Estimates, from a fitted model

# ML-estimated compression modulus [gigapascals]
Ti₂PdO₅: 160
Pnma LiZnF₃: 78
Nb₂.₈₈Ru₀.₁₂Zn₀.₉: 180
V₃C: 220
Fm-3m LuAg2O: 110
Lu2Ni15Mo3Br2O26: 150
Ti0.3Mn0.7: 140
KAlTiO4: 53
CaFeP₂O₇: 72
Cd₀.₉₈Zn₀.₀₂Te: 41
Fm3̄m CoPdTe: 110
S0.25Ni0.773Sb: 100
In₁₂Se: 39
BeICl: 13
Al₂As₆CSi₄: 66
P4/mbm MgCo₂Ag₂: 100